Calculated results with some random noise added

beta-Ga2O3 (space group C2/m), nearest-neighbor Zn_Ga–C_O pair by approximate HSE06 → association energy (positive = bound) for C_O^× + Zn_Ga′ → (C_O-Zn_Ga)′ -0.24 eV
GaAs, nearest-neighbor Se_As–Be_Ga pair by approximate HSE06 → association energy (positive = bound) for Be_Ga′ + Se_As^• → (Be_Ga-Se_As)^× 0.46 eV
GaN, nearest-neighbor Sc_Ga–Fe_Ga pair by approximate HSE06 → association energy (positive = bound) for E_F = E_v + E_g/2 -0.15 eV
hexagonal La2O3 (space group P-3m1), N on O's site next to Si on La's site by approximate HSE06 → association energy (positive = bound) for N_O′ + Si_La′ → (N_O-Si_La)′′ -0.28 eV
alpha-quartz SiO2 (space group P3221), C on O's site next to S on O's site by approximate HSE06 (remark: C_O–S_O(+3) may not be converged) → association energy (positive = bound) for C_O^•• + S_O^• → (C_O-S_O)^••• 1.03 eV
baddeleyite-type HfO2, nearest-neighbor C_O–Ba_Hf pair by approximate HSE06 (remark: the host may rearrange around Ba_Hf–C_O(+6); Ba_Hf–C_O(+6) may not be converged; the host may rearrange around Ba_Hf(0); the host may rearrange around C_O(+6); C_O(+6) may not be converged) → association energy (positive = bound) for Ba_Hf^× + C_O^•••••• → (Ba_Hf-C_O)^•••••• 1.9 eV
Si, pair made of vanadium at an interstitial site and substitutional gold by approximate HSE06 → association energy (positive = bound) for Au_Si^× + vanadium_i^• → (Au_Si-vanadium_i)^• 1.67 eV
m-ZrO2, nearest-neighbor Nb_Zr–Ge_Zr pair by approximate HSE06 → association energy (positive = bound) for E_F = E_v + E_g/2 0.41 eV
4H-SiC, nearest-neighbor B_Si–B_Si pair by approximate HSE06 → association energy (positive = bound) for neutral pair from neutral constituents 1.13 eV
AlN, nearest-neighbor Li_Al–B_Al pair by approximate HSE06 (remark: the host may rearrange around B_Al–Li_Al(+1)) → association energy (positive = bound) for B_Al^• + Li_Al^× → (B_Al-Li_Al)^• 0.48 eV
corundum (Al2O3), nearest-neighbor Zr_Al–Ge_Al pair by approximate HSE06 (remark: some electrons of Ge_Al–Zr_Al(-4) may be the host's own; Ge_Al–Zr_Al(-4) may not be converged; the host may rearrange around Ge_Al–Zr_Al(-4); some electrons of Ge_Al(-3) may be the host's own) → association energy (positive = bound) for Ge_Al′′′ + Zr_Al′ → (Ge_Al-Zr_Al)′′′′ 1.21 eV
monoclinic ZnGaInO4 (space group P2/m), nearest-neighbor O_i–Hf_In pair, an ordered alloy by approximate HSE06 → association energy (positive = bound) for Hf_In^• + O_i^× → (Hf_In-O_i)^• 0.51 eV
ZnSe, nearest-neighbor Al_Zn–Al_Zn pair by approximate HSE06 → association energy (positive = bound) for p-type limit, E_F = E_v -0.38 eV
MgO, nearest-neighbor V_O–Ti_Mg pair by approximate HSE06 → association energy (positive = bound) for Ti_Mg^× + V_O^× → (Ti_Mg-V_O)^× 0.52 eV
rutile SnO2 (space group P42/mnm), nearest-neighbor Ga_Sn–Ga_Sn pair by approximate HSE06 → association energy (positive = bound) for neutral pair from neutral constituents 0.51 eV
diamond (C), nearest-neighbor H_i–P_C pair by approximate HSE06 → association energy (positive = bound) for P_C^• + H_i′ → (P_C-H_i)^× 2.26 eV
cubic Y2O3 (space group Ia-3), F on O's site next to Zr on Y's site by approximate HSE06 → association energy (positive = bound) for neutral pair from neutral constituents 0.23 eV
monoclinic ordered Hf0.5Zr0.5O2 (space group Pc), nearest-neighbor Y_Zr–Y_Zr pair, an ordered alloy by approximate HSE06 (remark: the host may rearrange around Y_Zr–Y_Zr(+1); the host may rearrange around Y_Zr(+1)) → association energy (positive = bound) for Y_Zr^× + Y_Zr^• → (Y_Zr-Y_Zr)^• 1.14 eV
tetragonal TiSrO3, nearest-neighbor V_Sr–Na_Sr pair by approximate HSE06 (remark: sensitive to the host's soft mode; the perfect host can distort, which the reference lacks; the host may rearrange around Na_Sr–v_Sr(0); the host may rearrange around v_Sr(0)) → association energy (positive = bound) for Fermi level at the host's own trapped hole's level 0.34 eV
tetragonal HfSiO4 (space group I41/amd), nearest-neighbor V_Si–F_O pair by approximate HSE06 (remark: the host may rearrange around F_O–v_Si(0); F_O–v_Si can rearrange into a lower defect; v_Si(0) can rearrange into a lower defect; v_Si can rearrange into a lower defect) → association energy (positive = bound) for neutral pair from neutral constituents 6.46 eV
cubic In2O3, nearest-neighbor Sn_In–N_O pair by approximate HSE06 (remark: the host may rearrange around N_O–Sn_In(+3)) → association energy (positive = bound) for N_O^•• + Sn_In^• → (N_O-Sn_In)^••• -0.27 eV
ZnO, nearest-neighbor Li_i–Ag_Zn pair by approximate HSE06 → association energy (positive = bound) for Ag_Zn′ + Li_i^• → (Ag_Zn-Li_i)^× 0.98 eV
diamond-cubic Ge (space group Fd-3m), S on Ge's site next to Sb on Ge's site by approximate HSE06 → association energy (positive = bound) for neutral pair from neutral constituents 0.47 eV
2H-MoS2 (space group P63/mmc), Ti on Mo's site next to interstitial H by approximate HSE06 → association energy (positive = bound) for Ti_Mo′ + H_i^• → (Ti_Mo-H_i)^× 0.99 eV